a-La0.49Ta0.37Hf0.14O1.94; ML-r2SCAN with HSE06's shift (remark: a learned potential made the glass; this method failed a lab check); estimated Tauc band gap: 5.1 eV